Calculated results with some random noise added

crystal & symmetry & system & method & result \\
\hline
4H-SiC & - & substitutional As on the Si site next to the B_C substitutional defect & approximate HSE06 & binding energy (attraction positive) for As_Si(+1) + B_C(-1) → As_Si–B_C(0) 1.69 eV \\
monoclinic HfO2 & P21/c & first-neighbour pair formed by substitutional Ta on the Hf site and one H atom in an interstitial position & approximate HSE06 & energy gain upon Ta_Hf(-1) + H_i(-1) → Ta_Hf–H_i(-2) -0.01 eV \\
hexagonal GaN & - & Al_Ga-Mg_Ga complex & approximate HSE06 & pair binding energy at total charge 0 -0.28 eV \\